A fitted model's guesses (not calculations).

Compound; Space group; System; Theory; Remark; Formation energy ΔE_f with the Fermi level at the center of the bandgap [eV]
Ga₄C₃; R3̄m; substitutional Zn impurity at the Ga site, in the growth that favours it most; ML-r²SCAN with HSE06 band edges; further charges may be stable; 0.7